Task: estimate the ML-DD-r2SCANH with spin-orbit coupling result for Ba8Ti8O33 in #1.
Answer: minimum direct energy gap less the fundamental gap with the dielectric-dependent hybrid DD-r²SCANH 0.033 eV

Q: What does ML-DD-r2SCANH with spin-orbit coupling give for Y5AsO9 in #145?
A: The minimum direct energy gap less the fundamental gap with the dielectric-dependent hybrid DD-r²SCANH is 0.072 eV.

Q: What does ML-DD-r2SCANH with spin-orbit coupling give for Nb2SrO6 in #60?
A: The minimum direct energy gap less the fundamental gap with the dielectric-dependent hybrid DD-r²SCANH is 0.043 eV.

Task: estimate the ML-DD-r2SCANH with spin-orbit coupling result for Pb2CaUO6 in P21/c.
Answer: minimum direct energy gap less the fundamental gap with the dielectric-dependent hybrid DD-r²SCANH 0.043 eV

Task: estimate the ML-DD-r2SCANH with spin-orbit coupling result for PSeS in #5.
Answer: minimum direct energy gap less the fundamental gap with the dielectric-dependent hybrid DD-r²SCANH 0.223 eV

Task: estimate the ML-DD-r2SCANH with spin-orbit coupling result for Mg2La4SiGeO12 in #4.
Answer: minimum direct energy gap less the fundamental gap with the dielectric-dependent hybrid DD-r²SCANH 0.045 eV

Task: estimate the ML-DD-r2SCANH with spin-orbit coupling result for CeCa3H9 in #164.
Answer: minimum direct energy gap less the fundamental gap with the dielectric-dependent hybrid DD-r²SCANH 0.116 eV

Q: What does ML-DD-r2SCANH with spin-orbit coupling give for Sc6TeO12 in R-3?
A: The minimum direct energy gap less the fundamental gap with the dielectric-dependent hybrid DD-r²SCANH is 0.088 eV.

Q: What does ML-DD-r2SCANH with spin-orbit coupling give for Ag4Be2Tm2Ge2S11 in #7 (remark: 4f levels left out)?
A: The minimum direct energy gap less the fundamental gap with the dielectric-dependent hybrid DD-r²SCANH is 0.057 eV.

Q: What does ML-DD-r2SCANH give for ZrLi2P3N7 in #2?
A: The minimum direct energy gap less the fundamental gap with the dielectric-dependent hybrid DD-r²SCANH is 0.177 eV.

Task: estimate the ML-DD-r2SCANH with spin-orbit coupling result for BeCa2S3 in #62.
Answer: minimum direct energy gap less the fundamental gap with the dielectric-dependent hybrid DD-r²SCANH 0.000 eV

Task: estimate the ML-DD-r2SCANH with spin-orbit coupling result for WBaRbO6 in #9.
Answer: minimum direct energy gap less the fundamental gap with the dielectric-dependent hybrid DD-r²SCANH 0.026 eV

Q: What does ML-DD-r2SCANH with spin-orbit coupling give for AsOS in C2?
A: The minimum direct energy gap less the fundamental gap with the dielectric-dependent hybrid DD-r²SCANH is 0.268 eV.

Task: estimate the ML-DD-r2SCANH with spin-orbit coupling result for Pr2PdO4Cl2 in I4/mmm (remark: 4f levels left out).
Answer: minimum direct energy gap less the fundamental gap with the dielectric-dependent hybrid DD-r²SCANH 0.155 eV

Task: estimate the ML-DD-r2SCANH result for KLiHfF6 in P21.
Answer: minimum direct energy gap less the fundamental gap with the dielectric-dependent hybrid DD-r²SCANH 0.012 eV

Q: What does ML-DD-r2SCANH with spin-orbit coupling give for BaTlAsO4 in #19?
A: The minimum direct energy gap less the fundamental gap with the dielectric-dependent hybrid DD-r²SCANH is 0.053 eV.

Task: estimate the ML-DD-r2SCANH with spin-orbit coupling result for Sr9Ac2O12 in P-3m1.
Answer: minimum direct energy gap less the fundamental gap with the dielectric-dependent hybrid DD-r²SCANH 0.012 eV

Task: estimate the ML-DD-r2SCANH with spin-orbit coupling result for CdV2O6 in Pbcn.
Answer: minimum direct energy gap less the fundamental gap with the dielectric-dependent hybrid DD-r²SCANH 0.033 eV

Task: estimate the ML-DD-r2SCANH result for TmTlF4 in #156 (remark: 4f levels left out).
Answer: minimum direct energy gap less the fundamental gap with the dielectric-dependent hybrid DD-r²SCANH 0.163 eV

Q: What does ML-DD-r2SCANH with spin-orbit coupling give for SnHgAg2SeS3 in #8?
A: The minimum direct energy gap less the fundamental gap with the dielectric-dependent hybrid DD-r²SCANH is 0.001 eV.

Q: What does ML-DD-r2SCANH give for Al3CuO5 in #2?
A: The minimum direct energy gap less the fundamental gap with the dielectric-dependent hybrid DD-r²SCANH is 0.107 eV.

Q: What does ML-DD-r2SCANH with spin-orbit coupling give for Cs2ZnOsO6N6 in #225?
A: The minimum direct energy gap less the fundamental gap with the dielectric-dependent hybrid DD-r²SCANH is 0.015 eV.

Task: estimate the ML-DD-r2SCANH with spin-orbit coupling result for Cd2MgO3 in #62.
Answer: minimum direct energy gap less the fundamental gap with the dielectric-dependent hybrid DD-r²SCANH 0.072 eV

Task: estimate the ML-DD-r2SCANH with spin-orbit coupling result for Cs2SnO2 in P-1.
Answer: minimum direct energy gap less the fundamental gap with the dielectric-dependent hybrid DD-r²SCANH 0.017 eV

Q: What does ML-DD-r2SCANH with spin-orbit coupling give for GaPSe2O2 in #12?
A: The minimum direct energy gap less the fundamental gap with the dielectric-dependent hybrid DD-r²SCANH is 0.190 eV.

Q: What does ML-DD-r2SCANH give for Mg2SnO4 in Pnma?
A: The minimum direct energy gap less the fundamental gap with the dielectric-dependent hybrid DD-r²SCANH is 0.004 eV.

Q: What does ML-DD-r2SCANH with spin-orbit coupling give for InNaGeSe4 in #82?
A: The minimum direct energy gap less the fundamental gap with the dielectric-dependent hybrid DD-r²SCANH is 0.030 eV.

Task: estimate the ML-DD-r2SCANH with spin-orbit coupling result for RbPWO6 in Cc.
Answer: minimum direct energy gap less the fundamental gap with the dielectric-dependent hybrid DD-r²SCANH 0.056 eV

Q: What does ML-DD-r2SCANH with spin-orbit coupling give for BiTeS in #5?
A: The minimum direct energy gap less the fundamental gap with the dielectric-dependent hybrid DD-r²SCANH is 0.116 eV.

Task: estimate the ML-DD-r2SCANH with spin-orbit coupling result for Ca2SrI2Cl4 in #225.
Answer: minimum direct energy gap less the fundamental gap with the dielectric-dependent hybrid DD-r²SCANH 0.023 eV

Q: What does ML-DD-r2SCANH with spin-orbit coupling give for CaS2 in #12?
A: The minimum direct energy gap less the fundamental gap with the dielectric-dependent hybrid DD-r²SCANH is 0.223 eV.

Task: estimate the ML-DD-r2SCANH with spin-orbit coupling result for AcLaO2Po in #107.
Answer: minimum direct energy gap less the fundamental gap with the dielectric-dependent hybrid DD-r²SCANH 0.028 eV